Machine-learning estimates, not calculations

beta-silicon carbide, Cl–Mg defect pair (Cl_C–Mg_C) by estimated HSE06 -> binding energy E_b (Cl_C^2+ + Mg_C^- -> (Cl_C-Mg_C)^+, energy cost of separating the pair) 2.58 eV
beta-silicon nitride, As–C defect pair (As_N–C_Si) by ML-estimated HSE06 -> binding energy E_b (neutral pair from neutral constituents, energy cost of separating the pair) 2.06 eV
monoclinic hafnium dioxide, Ba–N defect pair (Ba_Hf–N_i) by ML-HSE06 -> binding energy E_b (Ba_Hf^- + N_i^2+ -> (Ba_Hf-N_i)^+, energy cost of separating the pair) 1.99 eV
rutile titania, Be–Mn defect pair (Be_Ti–Mn_i) by ML-estimated HSE06 -> binding energy E_b (Be_Ti^0 + Mn_i^4+ -> (Be_Ti-Mn_i)^4+, energy cost of separating the pair) 1.2 eV
α-gallium(III) nitride, F–Na defect pair (F_N–Na_i) by ML-HSE06 -> binding energy E_b (F_N^2+ + Na_i^+ -> (F_N-Na_i)^3+, energy cost of separating the pair) -1 eV
monoclinic ordered Hf0.5Zr0.5O2 (space group Pc), Al–Sb defect pair (Al_Hf–Sb_Hf), an ordered alloy by ML-HSE06 -> binding energy E_b (Fermi level at the host's own trapped hole's level, energy cost of separating the pair) 0.15 eV
zinc-blende gallium(III) arsenide, As–Hf defect pair (As_Ga–Hf_Ga) by ML-predicted HSE06 -> binding energy E_b (As_Ga^0 + Hf_Ga^+ -> (As_Ga-Hf_Ga)^+, energy cost of separating the pair) 0.23 eV
corundum (aluminium oxide), Cl–Re defect pair (Cl_O–Re_Al) by ML-HSE06 -> binding energy E_b (Cl_O^+ + Re_Al^+ -> (Cl_O-Re_Al)^2+, energy cost of separating the pair) -0.24 eV
wurtzite aluminum nitride (space group P6_3mc), Ca–In defect pair (Ca_Al–In_Al) by estimated HSE06 -> binding energy E_b (Ca_Al^0 + In_Al^0 -> (Ca_Al-In_Al)^0, energy cost of separating the pair) -0.05 eV
beta-gallia, Na–Sn defect pair (Na_Ga–Sn_Ga) by estimated HSE06 -> binding energy E_b (Na_Ga^2- + Sn_Ga^+ -> (Na_Ga-Sn_Ga)^-, energy cost of separating the pair) 0.87 eV
wurtzite zinc(II) oxide (space group P6_3mc), Ca–Mg defect pair (Ca_Zn–Mg_Zn) by ML-HSE06 -> binding energy E_b (neutral pair from neutral constituents, energy cost of separating the pair) -0.02 eV
cubic carbon (space group Fd-3m), Sn–F defect pair (Sn_C–F_i) by ML-estimated HSE06 -> binding energy E_b (neutral pair from neutral constituents, energy cost of separating the pair) 1.04 eV
rock-salt magnesia, Zn–H defect pair (Zn_Mg–H_i) by ML-HSE06 -> binding energy E_b (Zn_Mg^0 + H_i^+ -> (Zn_Mg-H_i)^+, energy cost of separating the pair) 0.42 eV
diamond cubic silicon, Ni–O defect pair (Ni_i–O_i) by ML-HSE06 -> binding energy E_b (Ni_i^0 + O_i^0 -> (Ni_i-O_i)^0, energy cost of separating the pair) 0.36 eV
m-zirconium oxide, Al–Ta defect pair (Al_Zr–Ta_Zr) by estimated HSE06 -> binding energy E_b (Fermi level in the middle of the gap, energy cost of separating the pair) 0.34 eV
cubic yttrium(III) oxide, vacancy–Cu defect pair (v_O–Cu_i) by surrogate HSE06 -> binding energy E_b (v_O^+ + Cu_i^+ -> (v_O-Cu_i)^2+, energy cost of separating the pair) 0.22 eV
2H-WS2 (space group P63/mmc), Cl on S's site next to a vacancy of W by estimated HSE06 -> binding energy E_b (Fermi level in the middle of the gap, energy cost of separating the pair) 2.23 eV
alpha-quartz silicon dioxide (space group P3_221), F–K defect pair (F_O–K_i) by ML-HSE06 -> binding energy E_b (Fermi level in the middle of the gap, energy cost of separating the pair) -0.8 eV
zircon-type hafnium orthosilicate, Ge–H defect pair (Ge_Si–H_i) by ML-predicted HSE06 -> binding energy E_b (Fermi level in the middle of the gap, energy cost of separating the pair) 0.18 eV
zircon (ZrSiO4), Hf–vacancy defect pair (Hf_Si–v_O) by ML-predicted HSE06 -> binding energy E_b (Hf_Si^0 + v_O^2- -> (Hf_Si-v_O)^2-, energy cost of separating the pair) 0.95 eV
tetragonal strontium titanium oxide, B–W defect pair (B_Ti–W_Sr) by ML-estimated HSE06 -> binding energy E_b (B_Ti^- + W_Sr^4+ -> (B_Ti-W_Sr)^3+, energy cost of separating the pair) 0.65 eV